Eu2Ge2Se5 (P2_1/c, #14), neutral Se-site vacancy (V_Se), selenium chemical potential at its upper limit by ML-r²SCAN+rVV10 -> defect formation enthalpy ΔHf 1.7 eV
Bi2In4S9 (P-3c1), neutral S vacancy, S-rich by ML-r²SCAN+rVV10 -> defect formation enthalpy ΔHf 2.1 eV
SrBiTe2F (P4/nmm, #129), neutral F-site vacancy (V_F), fluorine chemical potential at its upper limit by ML-r²SCAN+rVV10 -> defect formation enthalpy ΔHf 5.3 eV
La3Sn2Ge4 (C2/m, #12), neutral Ge-site vacancy (V_Ge), germanium chemical potential at its upper limit by ML-r2SCAN meta-GGA -> defect formation enthalpy ΔHf 0.3 eV
Ba4Zr3GeO12 (I4mm, #107), neutral Zr-site vacancy (V_Zr), zirconium chemical potential at its upper limit by ML-r2SCAN meta-GGA -> defect formation enthalpy ΔHf 15.6 eV
AuNi (Pnma, #62), neutral Ni-site vacancy (V_Ni), nickel chemical potential at its upper limit by ML-r2SCAN meta-GGA -> defect formation enthalpy ΔHf 0.4 eV
Cu7Zn (Fm-3m), neutral Cu vacancy, Cu-rich by ML-r2SCAN meta-GGA -> defect formation enthalpy ΔHf 1.0 eV
MgRu2Te5 (Imm2, #44), neutral Ru-site vacancy (V_Ru), ruthenium chemical potential at its upper limit by ML-r²SCAN+rVV10 -> defect formation enthalpy ΔHf 1.3 eV